ML-r2SCAN with HSE06 band edges gives the AlP(001)–Zr3Si2 interface (remark: this method failed a lab check) an n-type Schottky barrier height of 0.49 eV.
ML-r2SCAN with HSE06 band edges predicts that the β-Ga2O3(001)–Sc3RuC4 interface (remark: this method failed a lab check) has an n-type Schottky barrier height of -0.14 eV.